ML-r²SCAN gives Au4 Cu7 Mg3 in C2/m, no. 12 an imaginary part of the interband dielectric function at 2 eV of 8.2.
ML-r²SCAN gives Ga3 Pt2 Y8 Zn3 in Pmm2, no. 25 an average sound velocity of 2.52 km/s.
ML-r2SCAN with spin–orbit coupling gives Cs3SeF in Pm-3m a k-linear spin-splitting coefficient of the valence band of 0.0000 eV Å.
ML-r2SCAN+rVV10 gives Bi1 Ga9 Pt2 Sb6 Te6 in P21, no. 4 an elastic tensor component C11 of 88 GPa.
ML-r²SCAN predicts that Cu1 O1 Sr1 in Imma, no. 74 has an average sound velocity of 2.88 km/s.
ML-r2SCAN+rVV10 and r2SCAN gives lithium aluminum diselenide (LiAlSe2) in I-42d, no. 122 an average LO phonon energy of 47.9 meV.
ML-r²SCAN gives Zn3Co2RhAg3 in P-62m an imaginary part of the interband dielectric function at 1 eV of 40.9.
ML-r2SCAN+rVV10 predicts that melt-quenched amorphous germanium-phosphorus-selenium (18 at.% Ge, 32 at.% P and 50 at.% Se) (remark: a learned potential made the glass) has an average atomic coordination of 2.7.